Machine-learning estimates for known or invented materials (not simulated directly)

We ran an ML model of a dielectric-dependent hybrid+SOC on the β-In0.25Ga1.75O3–β-AlIn0.25Ga0.75O3 heterointerface, pseudomorphic on β-Ga2O3(010) (remark: this method failed a lab check) and found that its VBO (first layer relative to the second layer) is 0.04 eV.

We ran an ML model of a dielectric-dependent hybrid+SOC on β-Al1.25Ga0.75O3/β-Ga2O3 on β-Al0.25Ga1.75O3(010) (remark: this method failed a lab check) and found that its VBO (first layer relative to the second layer) is -0.06 eV.

We ran an ML model of a dielectric-dependent hybrid+SOC on the PbTiO3–PbHfO3 heterointerface, pseudomorphic on SrTiO3(001) (remark: this method failed a lab check) and found that its VBO (first layer relative to the second layer) is 0.27 eV.

When the PbZrO3–CaZr0.75Sn0.25O3 heterointerface, pseudomorphic on LaAl0.5Y0.5O3(001) is calculated with an ML model of a dielectric-dependent hybrid+SOC (remark: this method failed a lab check), the VBO (first layer relative to the second layer) is 1.36 eV.

When the AgTaO3–SrSnO3 heterointerface, pseudomorphic on NaSbO3(001) is calculated with an ML model of a dielectric-dependent hybrid+SOC (remark: this method failed a lab check), the VBO (first layer relative to the second layer) is 1.47 eV.

We ran an ML model of a dielectric-dependent hybrid+SOC on the β-Al0.75In0.5Ga0.75O3–β-Al1.5Ga0.5O3 heterointerface, pseudomorphic on β-Al0.5Ga1.5O3(010) (remark: this method failed a lab check) and found that its VBO (first layer relative to the second layer) is 0.23 eV.

We ran an ML model of a dielectric-dependent hybrid+SOC on the Y0.5Bi0.5Al0.25In0.75O3–YSc0.5Lu0.5O3 heterointerface, pseudomorphic on BaHf0.5Sn0.5O3(001) (remark: this method failed a lab check) and found that its VBO (first layer relative to the second layer) is 0.44 eV.

When β-Al0.75In0.25GaO3/β-Al0.25In0.5Ga1.25O3 on β-Al0.75Ga1.25O3(−201) is calculated with an ML model of a dielectric-dependent hybrid+SOC (remark: this method failed a lab check), the VBO (first layer relative to the second layer) is -0.34 eV.

We ran an ML model of a dielectric-dependent hybrid+SOC on the β-In0.25Ga1.75O3–β-AlIn0.25Ga0.75O3 heterointerface, pseudomorphic on β-AlGaO3(001) (remark: this method failed a lab check) and found that its VBO (first layer relative to the second layer) is 0.16 eV.

When β-Al1.5In0.25Ga0.25O3/β-Al0.25In0.25Ga1.5O3 on β-Ga2O3(010) is calculated with an ML model of a dielectric-dependent hybrid+SOC (remark: this method failed a lab check), the VBO (first layer relative to the second layer) is -0.20 eV.

When the KTa0.5Nb0.5O3–PbHfO3 heterointerface, pseudomorphic on SrGeO3(001) is calculated with an ML model of a dielectric-dependent hybrid+SOC (remark: this method failed a lab check), the VBO (first layer relative to the second layer) is -1.05 eV.

We ran an ML model of a dielectric-dependent hybrid+SOC on the β-Al1.5Ga0.5O3–β-AlGaO3 heterointerface, pseudomorphic on β-Al0.25Ga1.75O3(010) (remark: this method failed a lab check) and found that its VBO (first layer relative to the second layer) is -0.13 eV.

When the La0.5Y0.5ScO3–NaTa0.25Sb0.75O3 heterointerface, pseudomorphic on SrTiO3(001) is calculated with an ML model of a dielectric-dependent hybrid+SOC (remark: this method failed a lab check), the VBO (first layer relative to the second layer) is 0.72 eV.

We ran an ML model of a dielectric-dependent hybrid+SOC on the β-Ga2O3–β-Al0.5In0.5GaO3 heterointerface, pseudomorphic on β-Ga2O3(−201) (remark: this method failed a lab check) and found that its VBO (first layer relative to the second layer) is -0.41 eV.

We ran an ML model of a dielectric-dependent hybrid+SOC on the β-Al0.25In0.25Ga1.5O3–β-Al1.5In0.25Ga0.25O3 heterointerface, pseudomorphic on β-Al0.75In0.25GaO3(010) (remark: this method failed a lab check) and found that its VBO (first layer relative to the second layer) is 0.22 eV.

We ran an ML model of a dielectric-dependent hybrid+SOC on NaNb0.5Sb0.5O3/NaNbO3 on Ba0.5Ca0.5HfO3(001) (remark: this method failed a lab check) and found that its VBO (first layer relative to the second layer) is -0.36 eV.

We ran an ML model of a dielectric-dependent hybrid+SOC on the β-Al1.25In0.25Ga0.5O3–β-Al0.25Ga1.75O3 heterointerface, pseudomorphic on β-Al0.5Ga1.5O3(−201) (remark: this method failed a lab check) and found that its VBO (first layer relative to the second layer) is -0.06 eV.

We ran an ML model of a dielectric-dependent hybrid+SOC on the KNbO3–BaSnO3 heterointerface, pseudomorphic on BaSnO3(001) (remark: this method failed a lab check) and found that its VBO (first layer relative to the second layer) is 0.66 eV.

When the LaSc0.75Y0.25O3–Ba0.5Pb0.5TiO3 heterointerface, pseudomorphic on LaSc0.5In0.5O3(001) is calculated with an ML model of a dielectric-dependent hybrid+SOC (remark: this method failed a lab check), the VBO (first layer relative to the second layer) is -0.78 eV.

We ran an ML model of a dielectric-dependent hybrid+SOC on the SrZrO3–Sr0.5Pb0.5ZrO3 heterointerface, pseudomorphic on KTaO3(001) (remark: this method failed a lab check) and found that its VBO (first layer relative to the second layer) is -1.39 eV.

When the AgTaO3–SrTiO3 heterointerface, pseudomorphic on BaTiO3(001) is calculated with an ML model of a dielectric-dependent hybrid+SOC (remark: this method failed a lab check), the VBO (first layer relative to the second layer) is 0.23 eV.

When β-Al1.25In0.5Ga0.25O3/β-Al1.25Ga0.75O3 on β-Ga2O3(−201) is calculated with an ML model of a dielectric-dependent hybrid+SOC (remark: this method failed a lab check), the VBO (first layer relative to the second layer) is 0.39 eV.

When the BaSnO3–NaSbO3 heterointerface, pseudomorphic on CaTiO3(001) is calculated with an ML model of a dielectric-dependent hybrid+SOC (remark: this method failed a lab check), the VBO (first layer relative to the second layer) is 0.50 eV.

When the BiGaO3–AgNb0.75Sb0.25O3 heterointerface, pseudomorphic on SrHf0.25Ge0.75O3(001) is calculated with an ML model of a dielectric-dependent hybrid+SOC (remark: this method failed a lab check), the VBO (first layer relative to the second layer) is 0.26 eV.